Estimated by a model fitted to DFT

C-site Al with an adjacent C vacancy in TaC (rock-salt) was studied in surrogate r2SCAN, where its activation energy for migration equals 4.32 eV.
Within ML-r2SCAN, Ag_int, q = -1 in HfO2 (Pca21) (polar orthorhombic) is found to have a kinetic barrier to long-range diffusion of 1.26 eV.
Within estimated r2SCAN, Ar in interstitial configuration in charge state +2 in zinc-blende InP is found to have a migration enthalpy of 1.34 eV.
Within ML-predicted r2SCAN, Cd_int carrying total charge 0 in ZrO2 (P42/nmc) (tetragonal) is found to have an energy barrier for diffusion (excluding formation) of 1.26 eV.
Within ML-r2SCAN, vacancy-mediated Ca_Ga (V_Ga partner) with charge -4 in zinc-blende GaSb is found to have a migration enthalpy of 2.11 eV.
Interstitial Ta diffusion in Ge (Fd-3m) (diamond-cubic, charge +1) was studied in ML-predicted r2SCAN, where its energy barrier for diffusion (excluding formation) equals 1.67 eV.
Within surrogate HSE06, diffusing Mo interstitials carrying total charge +1 in ZnSe (zinc-blende) is found to have a migration barrier of 0.95 eV.
In_int in the +3 charge state in SiC (3C) was studied in ML-estimated r2SCAN, where its kinetic barrier to long-range diffusion equals 2.85 eV.
Migration of interstitial Cr in SnO2 (P42/mnm) (rutile, charge +2) was studied in ML-predicted r2SCAN, where its rate-limiting migration barrier equals 0.87 eV.
Br migration by the interstitial mechanism in Al2O3 (R-3c) (corundum, charge +3) was studied in ML-r2SCAN, where its diffusion barrier equals 2.67 eV.
The -2 state of Ta_Ga + V_Ga complex in β-Ga2O3 was studied in estimated r2SCAN, where its migration energy equals 2.42 eV.
The +4 state of Si on interstitial sites in rhombohedral LiTaO3 was studied in ML-estimated r2SCAN, where its kinetic barrier to long-range diffusion equals 2.46 eV.
Mobile interstitial Cr [+3] in BAs (zinc-blende) was studied in ML-estimated r2SCAN, where its migration energy equals 2.13 eV.
Within estimated r2SCAN, Sb in interstitial configuration [-1] in wurtzite BeO is found to have a kinetic barrier to long-range diffusion of 1.3 eV.
Vanadium migration by the interstitial mechanism in GeO2 (P42/mnm) (rutile, charge +4) was studied in ML-predicted hybrid DFT (HSE06), where its migration barrier equals 0.95 eV.
Pd_Si bound to a nearest-neighbour Si vacancy in orthorhombic NiSi was studied in ML-predicted r2SCAN, where its migration barrier equals 1.75 eV.
The -1 state of diffusing As interstitials in wurtzite ZnO was studied in ML-predicted r2SCAN, where its hopping barrier for long-range diffusion equals 1.05 eV.
Within surrogate r2SCAN, diffusing Re interstitials with charge +1 in zinc-blende ZnS is found to have a migration barrier of 1.27 eV.
Within surrogate r2SCAN, the Ta interstitial [+5] in GaP (F-43m) (zinc-blende) is found to have a migration energy of 2.58 eV.
Interstitial Pt diffusion in MgO (Fm-3m) (rock-salt, charge +2) was studied in surrogate HSE06, where its diffusion barrier equals 1.24 eV.
Vacancy-mediated Te_N (V_N partner) carrying total charge 0 in orthorhombic Si2N2O was studied in surrogate r2SCAN, where its energy barrier for diffusion (excluding formation) equals 4.78 eV.
Within ML-HSE06, Li migration by the vacancy mechanism in Sc2O3 (Ia-3) (bixbyite, on Sc's site, paired with a vacancy of Sc, charge -5) is found to have a migration barrier of 1.88 eV.
Within surrogate r2SCAN, vacancy-mediated iodine diffusion in CdTe (F-43m) (zinc-blende, on Te's site, paired with a vacancy of Te, charge +3) is found to have a long-range migration barrier of 1.28 eV.
Interstitial Te atoms carrying total charge +2 in In2O3 (Ia-3) (bixbyite) was studied in ML-predicted r2SCAN, where its migration barrier equals 1.3 eV.